Estimates from a network trained on simulations for possibly hypothetical materials

We ran ML-r2SCAN on orthorhombic Ho$_{2}$AuSi$_{3}$ (Fmmm, No. 69) and found that its reflectance (450 nm) is 47 %.